formula	space group	theory	predicted VBM–CBM gap [eV]
triclinic Ba2 Ca1 La2 O12 Zr3	P1	ML-r²SCAN	4.18
orthorhombic Cu2 Mg2 Si1	Immm	ML-r²SCAN	0.00
rhombohedral Cl6 Li2 Na1 Tl1	R3	ML-vdW-DF3-opt2	2.19
BaAg2As2	Pm	ML-r²SCAN	0.00